an orthorhombic Ca-Li-Ga compound CaLi₄Ga₂(041) slab (Cmmm, orthorhombic) was studied in ML-DFT (r2SCAN), where its γ_surf equals 0.66 J/m^2.
Within ML-DFT (r2SCAN), the (100) surface of LiBaCuSiTe4 (I-4) is found to have a γ_surf of 0.31 J/m^2.
Within ML-r²SCAN+rVV10, a (013)-oriented surface of orthorhombic terbium nickel silicide (Tb₃NiSi₂) (Pnma, orthorhombic) is found to have a γ_surf of 1.45 J/m^2.
Within ML-DFT (r2SCAN), a monoclinic PdTlRbSiSe₄(110) slab (C2/c, monoclinic) is found to have a γ_surf of 0.13 J/m^2.
Within ML-DFT (r2SCAN), a triclinic AlGe₈B₈S(103) slab (P1̄, triclinic) is found to have a γ_surf of 1.43 J/m^2.
a cubic Co-Ni-Cu compound CoNi₂Cu(111) slab (Fm3̄m, cubic) was studied in ML-DFT-PBEsol, where its γ_surf equals 2.36 J/m^2.
Within ML-r²SCAN+U+rVV10, the (031) surface of TaV3O8 (Immm) is found to have a γ_surf of 1.18 J/m^2.
Within ML-r²SCAN+rVV10, a (0001)-oriented surface of hexagonal radium hafnium antimonide (Ra₃HfSb₅) (P6₃/mcm, hexagonal) is found to have a γ_surf of 0.61 J/m^2.